Q: What does ML-DFT (r2SCAN) give for Ag2Au5Ni [Cccm]?
A: The largest local moment is 0.76 μ_B.

Task: estimate the ML-DFT (r2SCAN) result for Ce5Ge6In2Sc [Cmmm].
Answer: largest local moment 0.96 μ_B